compound	space group	theory	remark	result
melt-quenched amorphous Si–La–O (22.4 at.% Si, 13.1 at.% La and 64.5 at.% O)	-	ML-r²SCAN	a learned potential made the glass	formation energy per atom (ΔEf) -3.2 eV per atom
Na2Cu2ZrSe4	C2/m	ML-r²SCAN	-	E_f -1.1 eV per atom